{"compound": "AuIn2/β-Ga2O3 (001) stack", "method": "ML-r²SCAN with HSE06 band edges", "remark": "this method failed a lab check", "electron barrier [eV]": 0.9}
{"compound": "amorphous S56Ta33Al11 oxynitride with 35% N", "method": "ML-HSE", "remark": "a learned potential made the glass", "predicted gap with tail states [eV]": 3.2}
{"compound": "Th", "space_group": "P6/mmm, No. 191", "system": "Co in dilute solid solution", "method": "ML-r²SCAN", "heat of solution from its element [eV]": 0.6}
{"compound": "Hf1 N2 Sr1", "space_group": "P4/nmm, No. 129", "system": "N_i", "method": "ML-r²SCAN with HSE06 band edges", "remark": "further charges may be stable", "transition level above valence band (0/-1) [eV]": 1.4}